Surrogate-model predictions

Crystal, Functional, Remark, Work of separation [J/m²]
Pnma K2SO4(100) on P63/mmc GaSe(0001), ML-predicted r2SCAN+rVV10, -, 0.2
SrMg2Sb2(0001) [P-3m1] on a SnS2(0001) [P-3m1] substrate, ML-predicted r2SCAN+rVV10, -, 0.4
Ti3Ge(101) [I-4] on a Ti2O3(01-12) [R-3c] substrate, ML-predicted r2SCAN+rVV10, -, 2.7
TbMg(100) [Pm-3m] on an AlInAs2(001) [P-4m2] [zincblende (100)] substrate, ML-predicted r2SCAN+rVV10, this method failed a lab check: work of separation, 2.4